Rough figures, taken from calculations and perturbed at random

Task: estimate the approximate HSE06 hybrid DFT result for a vacancy of O next to a vacancy of O in monoclinic HfO2 (P21/c).
Answer: transition level above valence band (0/-1) 4.86 eV